Machine-learning estimates, not calculations

orthorhombic Cr3C2(101) on a bcc Li(110) substrate; ML-r2SCAN+rVV10; ideal work of separation (W_sep) 2.14 J m-2
rhombohedral LiPb(01-12) on an ε-ZnO2H2(001) substrate; ML-r2SCAN+rVV10 (remark: this method failed a lab check: work of separation); ideal work of separation (W_sep) 1.13 J m-2
I4/mcm W2B(001) on Fm-3m NaBr(100); ML-r2SCAN+rVV10 (remark: this method failed a lab check: work of separation); ideal work of separation (W_sep) 0.53 J m-2
bcc Li(110) on a CsCl-type NdCd(110) substrate; ML-r2SCAN+rVV10; ideal work of separation (W_sep) 1.38 J m-2
Im-3m K(110) on Fd-3m NdPt2(100); ML-r2SCAN+rVV10; ideal work of separation (W_sep) 1.15 J m-2
bcc Nb(100) on a monoclinic Zn2V2O7(021) substrate; ML-r2SCAN+rVV10 (remark: this method failed a lab check: work of separation); ideal work of separation (W_sep) 3.13 J m-2
Cmcm HfTe5(010) on Cmcm TiSi2(021); ML-r2SCAN+rVV10; ideal work of separation (W_sep) 0.6 J m-2
tetragonal Ti5Se4(100) on a tetragonal Mo5Si3(101) substrate; ML-r2SCAN+rVV10; ideal work of separation (W_sep) 1.75 J m-2
Pnma TiSi(110) on Pnma YCrO3(100); ML-r2SCAN+rVV10 (remark: this method failed a lab check: work of separation); ideal work of separation (W_sep) 2.29 J m-2
cubic K2PtCl6(100) on a cubic AlAs(110) substrate; ML-r2SCAN+rVV10; ideal work of separation (W_sep) 0.29 J m-2
NiSi2(111)/Au(111) interface; ML-r2SCAN+rVV10 (remark: this method has passed no lab check, and failed one on pairs that react); separation work 2.3 J m-2
orthorhombic Ru2Si(100) on a C15 ZrW2(110) substrate; ML-r2SCAN+rVV10; ideal work of separation (W_sep) 6.27 J m-2